Estimates for ideal, clean interfaces

Formula; Theory; Remark; Work of separation [J/m²]
C2/m Pt3Si(110) on Fm-3m NiSi2(110); surrogate r2SCAN+rVV10; -; 3.1
P4/mmm MnIr(101) on Fm-3m CaF2(110); surrogate r2SCAN+rVV10; this method failed a lab check: work of separation; 0.8
Mo3Si(111) grown on ZrCl2(0001); surrogate r2SCAN+rVV10; this method failed a lab check: work of separation; 0.6
Nb3B2(100) grown on ScB2(10-11); surrogate r2SCAN+rVV10; -; 4.1
MgAl2Se4(0001) grown on CaWO4(101); surrogate r2SCAN+rVV10; -; 0.3
Pm-3m Ca3PN(100) on Fd-3m Ge(100); surrogate r2SCAN+rVV10; -; 1.9
CuInS2(110) grown on AlInP2(112) [zincblende (110)]; surrogate r2SCAN+rVV10; -; 1.6
PdGe(111) grown on La2Pd2O5(100); surrogate r2SCAN+rVV10; this method failed a lab check: work of separation; 1.3
SnO(001) grown on Mg2Si(110); surrogate r2SCAN+rVV10; -; 0.4
Im-3m Cs(110) on P63/mmc AgCoO2(10-10); surrogate r2SCAN+rVV10; this method failed a lab check: work of separation; 0.9
Mg(0001) deposited on Ta-ended Ta2B(001); surrogate r2SCAN+rVV10; this method has passed no lab check, and failed one on pairs that react; 2.4
Pm-3m VIr3(111) on R-3 ZnPtF6(01-12); surrogate r2SCAN+rVV10; this method failed a lab check: work of separation; 1.3